a bilayer of SrThCl6 was studied in ML-r2SCAN+rVV10 (remark: this method failed a lab check), where its ideal work of separation equals 0.413 J m-2.
a bilayer of NbOF3 was studied in ML-r2SCAN+rVV10 (remark: this method failed a lab check), where its ideal work of separation equals 0.341 J m-2.
a bilayer of BrO3F was studied in ML-r2SCAN+rVV10 (remark: this method failed a lab check), where its ideal work of separation equals 0.223 J m-2.
a bilayer of TaS2Cl2 was studied in ML-r2SCAN+rVV10 (remark: this method failed a lab check), where its ideal work of separation equals 0.228 J m-2.
a bilayer of TiBiSe4 was studied in ML-r2SCAN+rVV10 (remark: this method failed a lab check), where its ideal work of separation equals 0.344 J m-2.
a bilayer of V2SnTe6 was studied in ML-r2SCAN+rVV10 (remark: this method failed a lab check), where its ideal work of separation equals 0.353 J m-2.
bilayer CaBr2O4 was studied in ML-r2SCAN+rVV10 (remark: this method failed a lab check), where its ideal work of separation equals 0.364 J m-2.
bilayer BiOsHf4 was studied in ML-r2SCAN+rVV10 (remark: this method failed a lab check), where its ideal work of separation equals 0.436 J m-2.
Within ML-r2SCAN+rVV10, a bilayer of Nb2SiTe4 (remark: this method failed a lab check) is found to have an ideal work of separation of 0.327 J m-2.
Within ML-r2SCAN+rVV10, bilayer NaB(OH)4 (remark: this method failed a lab check) is found to have an ideal work of separation of 0.563 J m-2.
Within ML-r2SCAN+rVV10, a bilayer of SnPSe3 (remark: this method failed a lab check) is found to have an ideal work of separation of 0.260 J m-2.
Within ML-r2SCAN+rVV10, a bilayer of CdPb2O2Br2 (remark: this method failed a lab check) is found to have an ideal work of separation of 0.312 J m-2.
2L-BeIn2Se4 (SG 160) was studied in ML-r2SCAN+rVV10 (remark: this method failed a lab check), where its ideal work of separation equals 0.295 J m-2.
Within ML-r2SCAN+rVV10, a bilayer of C2SeS (remark: this method failed a lab check) is found to have an ideal work of separation of 0.222 J m-2.
Within ML-r2SCAN+rVV10, a bilayer of Nb3FeSe8 (remark: this method failed a lab check) is found to have an ideal work of separation of 0.350 J m-2.
Within ML-r2SCAN+rVV10, a bilayer of Y2I5 (remark: this method failed a lab check) is found to have an ideal work of separation of 0.198 J m-2.
a bilayer of V2AsTe2 was studied in ML-r2SCAN+rVV10 (remark: this method failed a lab check), where its ideal work of separation equals 0.364 J m-2.
a bilayer of P2O3 was studied in ML-r2SCAN+rVV10 (remark: this method failed a lab check), where its ideal work of separation equals 0.211 J m-2.
bilayer LaHBr2 was studied in ML-r2SCAN+rVV10 (remark: this method failed a lab check), where its ideal work of separation equals 0.212 J m-2.
Within ML-r2SCAN+rVV10, a bilayer of LiSH (remark: this method failed a lab check) is found to have an ideal work of separation of 0.229 J m-2.
a bilayer of LaBr2 was studied in ML-r2SCAN+rVV10 (remark: this method failed a lab check), where its ideal work of separation equals 0.201 J m-2.
Within ML-r2SCAN+rVV10, a bilayer of VBr2 (remark: this method failed a lab check) is found to have an ideal work of separation of 0.205 J m-2.
a bilayer of ScLiP2Se6 was studied in ML-r2SCAN+rVV10 (remark: this method failed a lab check), where its ideal work of separation equals 0.238 J m-2.
a bilayer of LuTeBr was studied in ML-r2SCAN+rVV10 (remark: this method failed a lab check), where its ideal work of separation equals 0.225 J m-2.